Crystal, Method, Remark, W_sep [J m⁻²]
Zn(0001)/Pd₂Si(10−11) interface, ML-r2SCAN+rVV10, this method failed a lab check, 1.92
Cu₃Au(111)/YB-terminated YB₂(11−21) interface, ML-r2SCAN+rVV10, this method failed a lab check, 2.80
Ir(111) on Ti-ended Ti2GaC(0001) (211 MAX structure), ML-r2SCAN+rVV10, this method failed a lab check, 6.35
Rh(111)/Ta₂C(01−12) interface, ML-r2SCAN+rVV10, this method failed a lab check, 4.76
Ta(110)/GaN(11−20) interface, ML-r2SCAN+rVV10, this method failed a lab check, 3.28
Cu(111)/Sc₂O₃(110) interface, ML-r2SCAN+rVV10, this method failed a lab check, 1.05
Sb(0001)/MgO(001) interface, ML-r2SCAN+rVV10, this method failed a lab check, 0.31
Rh(001)/ZrSiO₄(100) interface, ML-r2SCAN+rVV10, this method failed a lab check, 1.27
TiN(001) on VN(110) (rock salt structure), ML-r2SCAN+rVV10, this method failed a lab check, 2.51
AgMg(110)/GaN(11−20) interface, ML-r2SCAN+rVV10, this method failed a lab check, 1.57
NiAl(110) on NaTaO3(010) (orthorhombic perovskite structure), ML-r2SCAN+rVV10, this method failed a lab check, 0.68
Cu₃Au(111)/Ta₂Si(112) interface, ML-r2SCAN+rVV10, this method failed a lab check, 3.41
Cr(110) on Hf-ended SrHfO3(101) (orthorhombic perovskite structure), ML-r2SCAN+rVV10, this method failed a lab check, 1.87
Pd(001)/TaSi₂(0001) interface, ML-r2SCAN+rVV10, this method failed a lab check, 4.97
CuAu(101)/KBr(110) interface, ML-r2SCAN+rVV10, this method failed a lab check, 0.48
Cu₃Au(111)/B-terminated TiB₂(0001) interface, ML-r2SCAN+rVV10, this method failed a lab check, 3.57
CoAl(110) on Pd2Si(10−11) (Fe2P structure), ML-r2SCAN+rVV10, this method failed a lab check, 2.97
Ga(010) on Ta2Si(101) (CuAl2 structure), ML-r2SCAN+rVV10, this method failed a lab check, 3.07
Pd(001)/ZrSi(210) interface, ML-r2SCAN+rVV10, this method failed a lab check, 4.42
Sc(0001)/Hf-terminated SrHfO₃(010) interface, ML-r2SCAN+rVV10, this method failed a lab check, 2.09
In(101) on MgTiO3(10−14) (ilmenite structure), ML-r2SCAN+rVV10, this method failed a lab check, 0.51
Tl(0001)/LaOBr(001) interface, ML-r2SCAN+rVV10, this method failed a lab check, 0.26
Bi(0001)/Y-terminated YB₂(11−21) interface, ML-r2SCAN+rVV10, this method failed a lab check, 1.30
Na(110)/Ti-terminated Ti₂SC(0001) interface, ML-r2SCAN+rVV10, this method failed a lab check, 1.47